## hexagonal LaMg₃P₃ in P6₃/mmc, #194, Zr substitutional on La
ML-HSE results
remark: further charges may be stable
(+/0) charge transition level above the VBM: 1.25 eV

## rhombohedral GaFe₃Bi₂F₁₈ in R3̄, #148, Mn substitutional on Ga
ML-r2SCAN with HSE06 band edges results
remark: further charges may be stable
(+/0) charge transition level above the VBM: 1.81 eV

## corundum-type indium(III) sulfide, Cl substitutional on S
ML-r2SCAN with HSE06 band edges results
remark: further charges may be stable
(+/0) charge transition level above the VBM: 1.38 eV

## cubic barium stannate in Pm3̄m, #221, K substitutional on Ba
ML-DD-RSH-CAM results
remark: further charges may be stable
(+/0) charge transition level above the VBM: 0.72 eV

## tetragonal Ag₂MgSnS₄ in I4̄, #82, Sr substitutional on Ag
ML-r2SCAN with HSE06 band edges results
remark: further charges may be stable
(+/0) charge transition level above the VBM: 1.88 eV

## monoclinic MgTa₂Ir₃Sb₃ in Cc, #9, Ge substitutional on Sb
ML-r2SCAN with HSE06 band edges results
remark: further charges may be stable
(+/0) charge transition level above the VBM: 0.07 eV

## Ga2AsP in R3m, Al on Ga's site
ML-r2SCAN with HSE06 band edges results
remark: further charges may be stable
(+/0) charge transition level above the VBM: 0.01 eV

## arsenopyrite (iron arsenic sulfide), interstitial H
ML-r2SCAN with HSE06 band edges results
remark: further charges may be stable
(+/0) charge transition level above the VBM: 0.97 eV

## monoclinic YScSe₃ in C2/m, #12, Fe substitutional on Sc
ML-r2SCAN+rVV10 with HSE06 band edges results
remark: further charges may be stable
(+/0) charge transition level above the VBM: 0.10 eV

## orthorhombic CuAlSeS in I2₁2₁2₁, #24, interstitial H
ML-r2SCAN with HSE06 band edges results
remark: further charges may be stable
(+/0) charge transition level above the VBM: 1.02 eV

## rhombohedral Bi₂TeS₂ in R3m, #160, Fe substitutional on Bi
ML-r2SCAN+rVV10 with HSE06 band edges results
remark: further charges may be stable
(+/0) charge transition level above the VBM: 0.27 eV

## HgCd3Te4 in P-43m, Pm on Cd's site
ML-HSE results
remark: further charges may be stable; 4f levels left out
(+/0) charge transition level above the VBM: 1.11 eV

## monoclinic Ga₃AlN₄ in Pm, #6, Mg substitutional on Ga
ML-r2SCAN with HSE06 band edges results
remark: further charges may be stable
(+/0) charge transition level above the VBM: 0.05 eV

## monoclinic barium aluminate in P2₁/c, #14, Al vacancy
ML-r2SCAN with HSE06 band edges results
remark: further charges may be stable
(+/0) charge transition level above the VBM: 1.66 eV

## orthorhombic AlGe₂As in Pmm2, #25, antisite Ge on the As sublattice
ML-HSE results
remark: further charges may be stable
(+/0) charge transition level above the VBM: 0.01 eV

## cubic scandium disilicate in Fd3̄m, #227, Zr substitutional on Sc
ML-HSE results
remark: further charges may be stable
(+/0) charge transition level above the VBM: 4.68 eV

## Mg2HgCdS4 in I-42m, In on Cd's site
ML-HSE results
remark: further charges may be stable
(+/0) charge transition level above the VBM: 2.57 eV

## BaSb2F12 in P-1, Cr on Sb's site
ML-r2SCAN+rVV10 with HSE06 band edges results
remark: further charges may be stable
(+/0) charge transition level above the VBM: 1.72 eV

## Cu2CdSnSe3S in Cm, interstitial Li
ML-HSE results
remark: further charges may be stable
(+/0) charge transition level above the VBM: 0.72 eV

## orthorhombic monocalcium aluminate in Imma, #74, vanadium substitutional on Al
ML-HSE results
remark: further charges may be stable
(+/0) charge transition level above the VBM: 2.41 eV

## orthorhombic Y₃AlO₆ in Cmc2₁, #36, N substitutional on O
ML-HSE results
remark: further charges may be stable
(+/0) charge transition level above the VBM: 1.65 eV

## trigonal CuScSe₂ in P3m1, #156, native Cu interstitial
ML-r2SCAN with HSE06 band edges results
remark: further charges may be stable
(+/0) charge transition level above the VBM: 1.47 eV

## monoclinic Pu₂(SeO₃)₂(SeO₄) in C2/c, #15, Ga substitutional on O
ML-HSE results
remark: further charges may be stable
(+/0) charge transition level above the VBM: 2.10 eV

## monoclinic hafnium titanate in P2/c, #13, Co substitutional on Ti
ML-r2SCAN with HSE06 band edges results
remark: further charges may be stable
(+/0) charge transition level above the VBM: 1.02 eV